Estimates, from a fitted model

ML-estimated formation enthalpy [eV/atom]
Ga₂₃Gd₆: -0.49
VCr₂ (space group Fd3̄m): -0.01
Ta₈Fe: -0.03
Ce₂FeP₃: -1.3
La2Nb2CuMoO12: -2.8
CeV: 0.03
MgScSb: -0.73
Nb₃Pr₄ (space group R3̄m): 0.00
Cs2HfO4: -2.5
Li₅Sn₃: -0.37
Dy₃Bi₈W₂Br₃O₂₁: -2.0
IrSi₂: -0.50
Cu₂Hg: 0.01
Cs₃Sb₀.₆Bi₁.₄Br₉ (space group P3̄m1): -1.3
Pr₃Co₅O₁₂: -2.3
As8Pd11: -0.42
MgSiBr₆: -1.3
Al₃Ni: -0.41
CaZr₇S₃N₈: -1.9
Ag₈SiSe₆ (space group P6₃cm): -0.23
K₂Ti₆S₁₃: -1.5
SmSn3N5: -0.42
Zn5SnSb2: -0.05
AlS (aluminium monosulfide): -1.2